Estimates for ideal, clean interfaces

ML-r²SCAN+rVV10 predicts that Fm-3m ThN(100) on Im-3m Na(110) has a work of separation of 0.54 J/m². ML-r²SCAN+rVV10 gives hexagonal LaCu2(10-11) grown on B2 HoMg(100) a work of separation of 2.14 J/m².